# Surrogate-model predictions for known or invented materials (not simulated directly)

ordered Ge<sub>0.4375</sub>Si<sub>0.5625</sub> [Pm, no. 6], Al incorporated on the Ge sublattice, in the growth regime where the defect forms most readily; ML-r2SCAN with HSE06 band edges (remark: further charges may be stable); ΔH<sub>f</sub> (E<sub>F</sub> = E<sub>VBM</sub> + E<sub>g</sub>/2) 0.27 eV
Co<sub>2</sub>AuAl [P4mm, no. 99]; ML-HSE; estimated energy gap 0.00 eV
rock salt-type MgO (001)/RuAl (110) interface; ML-r2SCAN+rVV10 with HSE06 band edges; Schottky barrier to the conduction band 3.46 eV
ZrCo<sub>2</sub>/Si (001) stack; ML-r²SCAN; interfacial energy 0.15 J/m²
Mg<sub>19</sub>C<sub>3</sub>N<sub>7</sub>S<sub>2</sub>I [P6<sub>3</sub>/mmc, no. 194]; ML-r²SCAN (remark: without LO-TO splitting); top zone-centre optical mode 732 cm-1
HfNbSi<sub>2</sub>P<sub>2</sub> (101) [P4mm, no. 99]; ML-r²SCAN; E<sub>ad</sub> of O using r²SCAN -1.45 eV
SrSi4O9 [Ima2], Si on O's site; ML-r2SCAN with HSE06 band edges (remark: further charges may be stable); acceptor level (0/-) above E<sub>v</sub> 4.36 eV
a-Ta<sub>0.71</sub>Nb<sub>0.19</sub>La<sub>0.1</sub>O<sub>2.4</sub>; ML-r²SCAN (remark: a learned potential made the glass); static k value 20.1
ZnSSe (56.25% Se)/InGaP (93.75% In) heterostructure, pseudomorphic on MgS<sub>0.875</sub>Se<sub>0.125</sub>(110); ML-HSE06 + spin-orbit coupling (remark: this method failed a lab check); valence band offset of ZnS<sub>0.4375</sub>Se<sub>0.5625</sub> with respect to In<sub>0.9375</sub>Ga<sub>0.0625</sub>P -0.79 eV
C<sub>6</sub>H<sub>6</sub>N<sub>2</sub>O<sub>4</sub>S [P2<sub>1</sub>, no. 4]; ML-r2SCAN+rVV10; shear modulus μ 7.1 GPa
ordered In<sub>1.5</sub>Al<sub>0.5</sub>O<sub>3</sub> (11-20) [R-3, no. 148], from the bulk band edges; ML-HSE; ionisation energy 6.91 eV
HfTe [P63/mmc], (20-21) surface; ML-r²SCAN; specific surface energy 0.81 J/m²
KSrPO<sub>4</sub> (001) [Pnma, no. 62], from the bulk band edges; ML-HSE; ionisation energy 5.59 eV
ZrSe<sub>3</sub> monolayer supported on Zn (0001); ML-r2SCAN+rVV10 with HSE06 band edges (remark: this method failed a lab check); Schottky barrier to the conduction band 0.40 eV
Fe(110) on Ti-ended Ti5Si3(10−11) (Mn5Si3 structure); ML-r2SCAN+rVV10 (remark: this method failed a lab check); W<sub>sep</sub> 3.89 J/m²
KCu<sub>2</sub>TaSe<sub>4</sub> (010) [Ama2, no. 40]; ML-r²SCAN; ionisation energy 4.53 eV
amorphous Ge25S33Te42; ML-r2SCAN+rVV10 (remark: a learned potential made the glass); ρ 4.31 g cm⁻³
C10H8LiBr3O2 [P2/c]; ML-r2SCAN+rVV10; effective mass of holes 5.8 m_0
hexagonal GaN (11-20) on top of SnS (100); ML-r2SCAN+rVV10 with HSE06 band edges; valence band offset of GaN with respect to SnS -1.36 eV
NdNiAl4 [Cmcm]; ML-r²SCAN; bulk modulus B<sub>0</sub> 95 GPa
Ba<sub>2</sub>Au<sub>5</sub>In<sub>3</sub> [Ibam, no. 72]; ML-r²SCAN; estimated energy gap 0.00 eV
Cd<sub>2</sub>P<sub>2</sub>O<sub>7</sub> (010) [C2/c, no. 15]; ML-r²SCAN; ionisation energy 7.26 eV
a-Sc<sub>0.67</sub>Mg<sub>0.33</sub>O<sub>1.335</sub>; ML-r2SCAN+rVV10 (remark: a learned potential made the glass); elastic modulus 134 GPa
amorphous Sn48In48Ge4 oxide; ML-r2SCAN+rVV10 (remark: a learned potential made the glass); elastic modulus 117 GPa
Sc<sub>5</sub>Sn<sub>3</sub>/O-terminated diamond (110) stack; ML-r2SCAN with HSE06 band edges (remark: this method failed a lab check); Schottky barrier to the conduction band 3.37 eV
AlAs (111)B on top of RbNdS<sub>2</sub> (10-14); ML-r2SCAN+rVV10 with HSE06 band edges (remark: 4f levels left out); valence band offset of AlAs with respect to RbNdS<sub>2</sub> 1.25 eV
Al<sub>2</sub>Se<sub>2</sub>BrH [Pca2<sub>1</sub>, no. 29]; ML-r2SCAN+rVV10; electron effective mass 0.49 m_0
TaW<sub>2</sub>Se<sub>4</sub>S<sub>2</sub> [R3m, no. 160]; ML-r2SCAN+rVV10; shear modulus μ 34.6 GPa
BiScO3/AgNbO3 on SrHfO3(001); an ML model of a dielectric-dependent hybrid + spin-orbit coupling (remark: this method failed a lab check); valence band offset of BiScO<sub>3</sub> with respect to AgNbO<sub>3</sub> -0.16 eV
bilayer VTe5; ML-r2SCAN+rVV10 (remark: this method failed a lab check); work of separation W<sub>sep</sub> 0.314 J/m²
YbAlCO [I-4m2, no. 119]; ML-HSE; high-frequency dielectric constant 6.85
LaSI (010) [Pbca, no. 61]; ML-r²SCAN; ionisation energy 6.53 eV